Estimated by a model fitted to DFT

GaN [P63mc], Re migration by the interstitial mechanism, wurtzite, charge +3; ML-HSE06 hybrid DFT; migration barrier 1.69 eV
HfO2 [Pca21], Ag on Hf's site next to W on Hf's site; ML-HSE06 hybrid DFT; binding energy of the complex ((Ag$_{\mathrm{Hf}}$-W$_{\mathrm{Hf}}$) (q = +2) from Ag$_{\mathrm{Hf}}$ (q = 0) + W$_{\mathrm{Hf}}$ (q = +2), energy cost of separating the pair) 0.39 eV
c-In$_{2}$O$_{3}$, pair made of Hf replacing In and Na replacing In; ML-estimated HSE06 hybrid DFT; binding energy of the complex ((Hf$_{\mathrm{In}}$-Na$_{\mathrm{In}}$) (q = +2) from Hf$_{\mathrm{In}}$ (q = +1) + Na$_{\mathrm{In}}$ (q = +1), energy cost of separating the pair) -0.03 eV
anatase TiO$_{2}$ [I4$_{1}$/amd], pair made of La replacing Ti and Zn replacing Ti; estimated HSE06 hybrid DFT (remark: shallow levels aren't counted); charge-state transition level (-1/-3) referenced to the VBM 1.48 eV
4H-SiC, pair made of As replacing Si and O replacing Si; estimated HSE06 hybrid DFT (remark: shallow levels aren't counted); charge-state transition level (+1/0) referenced to the VBM 2.42 eV
A-La$_{2}$O$_{3}$, pair made of C replacing La and a native O interstitial; ML-predicted HSE06 hybrid DFT (remark: shallow levels aren't counted); charge-state transition level (-5/-7) under the CBM 0.62 eV
alpha-quartz SiO$_{2}$, pair made of Na replacing Si and H in an interstitial position; ML-HSE06 hybrid DFT; binding energy of the complex ((Na$_{\mathrm{Si}}$-H$_{\mathrm{i}}$) (q = -1) from Na$_{\mathrm{Si}}$ (q = -2) + H$_{\mathrm{i}}$ (q = +1), energy cost of separating the pair) 3.93 eV
wurtzite BeO, pair made of Mo replacing Be and Si replacing Be; ML-estimated HSE06 hybrid DFT (remark: shallow levels aren't counted); charge-state transition level (0/-1) referenced to the VBM 7.69 eV
tetragonal ZrO$_{2}$, Nb$_{\mathrm{i}}$ migration, q=+3; ML-predicted r2SCAN meta-GGA; migration barrier 2.25 eV
tetragonal SnO, vacancy-assisted diffusion of substitutional C on O sites, q=0; ML-predicted r2SCAN meta-GGA; migration barrier 1.93 eV
Si, pair made of N in an interstitial position and a native Si interstitial; estimated HSE06 hybrid DFT; binding energy of the complex (neutral pair from neutral constituents, energy cost of separating the pair) 3.02 eV
Y2O3 [Ia-3], P migration by the interstitial mechanism, bixbyite, charge -1; estimated r2SCAN meta-GGA; migration barrier 1.34 eV
MgO, vacancy-assisted diffusion of substitutional C on Mg sites, q=0; surrogate r2SCAN meta-GGA; migration barrier 3.05 eV
monoclinic Ga$_{2}$O$_{3}$, pair made of Al replacing Ga and Cr in an interstitial position; ML-HSE06 hybrid DFT (remark: shallow levels aren't counted); charge-state transition level (+1/0) referenced to the VBM 3.8 eV
Ge, pair made of substitutional Sb and Li in an interstitial position; ML-predicted HSE06 hybrid DFT (remark: shallow levels aren't counted); charge-state transition level (+2/0) referenced to the VBM 0.64 eV
InGaZnO4 [P2/m], Mg on Ga's site next to Y on Ga's site, an ordered alloy; ML-HSE06 hybrid DFT; binding energy of the complex (Fermi energy at the conduction band edge, energy cost of separating the pair) 0.05 eV
zinc-blende BAs, pair made of Zn replacing B and Zn replacing B; surrogate HSE06 hybrid DFT (remark: shallow levels aren't counted); charge-state transition level (0/-2) referenced to the VBM 0.67 eV
α-Al$_{2}$O$_{3}$, pair made of La replacing Al and Be in an interstitial position; ML-HSE06 hybrid DFT (remark: shallow levels aren't counted); charge-state transition level (+3/+2) referenced to the VBM 0.11 eV
h-BN [P63/mmc], Sr on B's site next to interstitial Fe; ML-HSE06 hybrid DFT (remark: shallow levels aren't counted); charge-state transition level (+2/+1) referenced to the VBM 0.06 eV
AlN, pair made of C replacing N and Sn replacing Al; ML-predicted HSE06 hybrid DFT (remark: shallow levels aren't counted); charge-state transition level (+1/0) referenced to the VBM 0.91 eV
rhombohedral LaAlO$_{3}$, interstitial vanadium diffusion, q=+5; ML-r2SCAN meta-GGA; migration barrier 2.63 eV
ZrSiO4 [I41/amd], Zr on O's site next to interstitial Cl; estimated HSE06 hybrid DFT; binding energy of the complex ((Zr$_{\mathrm{O}}$-Cl$_{\mathrm{i}}$) (q = -1) from Zr$_{\mathrm{O}}$ (q = 0) + Cl$_{\mathrm{i}}$ (q = -1), energy cost of separating the pair) 1.6 eV
molybdenite (MoS$_{2}$) [P6$_{3}$/mmc], pair made of C replacing S and Zn replacing Mo; estimated HSE06 hybrid DFT (remark: shallow levels aren't counted); charge-state transition level (-2/-3) under the CBM 0.12 eV
GaSb, pair made of K replacing Ga and Mo replacing Ga; estimated HSE06 hybrid DFT; binding energy of the complex (Fermi energy at the valence band edge, energy cost of separating the pair) 0.23 eV